Surrogate-model predictions

baddeleyite-type hafnium oxide, nearest-neighbor N_O–P_O pair
functional: ML-DFT-HSE06
remark: shallow levels aren't counted
transition level above valence band (+6/+4): 1.4 eV

4H-SiC in P63mc, Cl on Si's site next to Cl on Si's site
functional: estimated DFT-HSE06
binding energy (positive if they attract) (Fermi level at the valence band's top): -2.13 eV

wurtzite aluminum nitride in P63mc, hexagonal, nearest-neighbor Mg_Al–P_Al pair
functional: surrogate DFT-HSE06
remark: shallow levels aren't counted
transition level above valence band (+1/-1): 4.4 eV

α-quartz silica in P3221, trigonal, nearest-neighbor Ca_Si–Fe_Si pair
functional: ML-DFT-HSE06
binding energy (positive if they attract) (Ca_Si(-2) + Fe_Si(-1) → Ca_Si–Fe_Si(-3)): -1.72 eV

corundum alumina in R-3c, rhombohedral, interstitial Mg diffusion, neutral charge state
functional: ML-estimated DFT-r2SCAN
migration barrier: 1.88 eV

zincite (zinc oxide), nearest-neighbor Nb_Zn–H_i pair
functional: ML-predicted DFT-HSE06
remark: shallow levels aren't counted
transition level above valence band (+4/+3): 1.22 eV

α-calcium fluoride, nearest-neighbor C_Ca–O_F pair
functional: estimated DFT-HSE06
binding energy (positive if they attract) (C_Ca(-4) + O_F(-1) → C_Ca–O_F(-5)): -0.53 eV

β-gallium oxide, nearest-neighbor C_Ga–Mo_Ga pair
functional: ML-DFT-HSE06
remark: shallow levels aren't counted
transition level above valence band (+3/+2): 1.92 eV

wurtzite beryllium oxide in P63mc, hexagonal, nearest-neighbor Sr_Be–H_i pair
functional: surrogate DFT-HSE06
remark: shallow levels aren't counted
transition level above valence band (+1/-1): 5.59 eV

h-boron nitride in P63/mmc, hexagonal, nearest-neighbor Cd_B–Ni_i pair
functional: ML-DFT-HSE06
binding energy (positive if they attract) (Fermi level at the conduction band's bottom): 0.56 eV

zincblende boron arsenide in F-43m, cubic, diffusion of B-site La via B vacancies, 1+ charge state
functional: ML-predicted DFT-HSE06
migration barrier: 4.26 eV

ordered Hf0.5Zr0.5O2 in Pc, monoclinic, nearest-neighbor C_O–Re_Hf pair, an ordered alloy
functional: surrogate DFT-HSE06
remark: shallow levels aren't counted
transition level above valence band (+7/+5): 2.16 eV

diamond-cubic carbon in Fd-3m, cubic, interstitial Co diffusion, 2+ charge state
functional: ML-predicted DFT-r2SCAN
migration barrier: 2.13 eV

wurtzite GaN in P63mc, Nb on Ga's site next to interstitial Be
functional: ML-predicted DFT-HSE06
binding energy (positive if they attract) (Nb_Ga(0) + Be_i(+2) → Nb_Ga–Be_i(+2)): 0.55 eV

monoclinic ZrO2 in P21/c, P on O's site next to Sr on Zr's site
functional: ML-predicted DFT-HSE06
binding energy (positive if they attract) (P_O(+7) + Sr_Zr(-2) → P_O–Sr_Zr(+5)): 3.18 eV

diamond-cubic germanium in Fd-3m, cubic, nearest-neighbor N_Ge–Li_i pair
functional: ML-predicted DFT-HSE06
binding energy (positive if they attract) (between neutral defects): 1.35 eV